ML estimates for real and hypothetical materials (not first-principles results)

- W<sub>2</sub>LaCsO<sub>8</sub> [C2/m, No. 12], 300 K: ML-DFT (r2SCAN) monoisotopic lattice thermal conductivity 2.16 W/m-K